Learned estimates of DFT results for materials that may not exist (not simulated directly)

With ML-DFT (r2SCAN), we obtain for Li3CaCe3CuPt8 (F-43m) a transverse contraction ratio of 0.345.
Calculations on Ca3Rh2Ir2As4 (P-3m1) with ML-DFT (r2SCAN) yield a transverse contraction ratio of 0.335.
With ML-DFT (r2SCAN), we obtain for La2Ag4RhCu (Amm2) a transverse contraction ratio of 0.372.
Calculations on Y3Ir4Ga4 (I-43m) with ML-DFT (r2SCAN) yield a transverse contraction ratio of 0.371.